Machine-learning estimates, not calculations

monoclinic HfO2 in P21/c, As on Hf's site next to Ta on Hf's site | estimated HSE06 (remark: shallow levels aren't counted) | transition level ε(0/2−) measured from the VBM: 4.6 eV
GaN, Nᵢ-Ba_Ga | ML-predicted HSE06 (remark: shallow levels aren't counted) | transition level ε(0/−) measured from the VBM: 2.51 eV
c-In₂O₃, V_In-S_O | ML-predicted HSE06 | Eb (neutral pair from neutral constituents, energy released on pairing): 3.33 eV
HfZrO₄ in #7, Nᵢ-W_Hf, atomically ordered alloy | ML-predicted HSE06 | Eb ((W_Hf–Nᵢ)[3−] formed from W_Hf[2−] + Nᵢ[−], energy released on pairing): 0.27 eV
CaF₂ in #225, migration of the gallium interstitial, fluorite-type, 1+ charge state | ML-HSE06 | migration barrier: 1.21 eV
wurtzite ZnO in P63mc, Cl on O's site next to interstitial Cu | surrogate HSE06 | Eb (EF = Ev + Eg/2, energy released on pairing): -0.44 eV
GaAs, La_Ga-Ba_Ga | ML-estimated HSE06 (remark: shallow levels aren't counted) | transition level ε(+/0) measured from the VBM: 0.31 eV
C in Fd-3m, Mo on C's site next to Si on C's site | estimated HSE06 (remark: shallow levels aren't counted) | transition level ε(0/−) measured from the VBM: 4.72 eV
Si2N2O in Cmc21, Ag on Si's site next to F on O's site | ML-HSE06 | Eb ((Ag_Si–F_O)[4−] formed from Ag_Si[3−] + F_O[−], energy released on pairing): -0.42 eV
α-quartz GeO2 in P3121, Mg on Ge's site next to S on O's site | estimated HSE06 | Eb (Fermi level at the host's own trapped hole's level, energy released on pairing): 4.18 eV
monoclinic Ga₂O₃, Kᵢ-O_Ga | ML-estimated HSE06 | Eb ((O_Ga–Kᵢ)[0] formed from O_Ga[−] + Kᵢ[+], energy released on pairing): 1.66 eV
TiN, diffusion of the Cu_N-V_N complex | surrogate r2SCAN | migration barrier: 3.42 eV